Surrogate-model predictions

ML-predicted r2SCAN+rVV10 run on ErAs(100) on top of Si3Ge(110) [diamond structure (100)] (remark: this method failed a lab check: work of separation) finished: work of separation = 1.34 J/m²
ML-predicted r2SCAN+rVV10 run on Os(0001) on B-terminated ZrB2(0001) (aluminium diboride structure) (remark: this method has passed no lab check, and failed one on pairs that react) finished: work of separation = 5.43 J/m²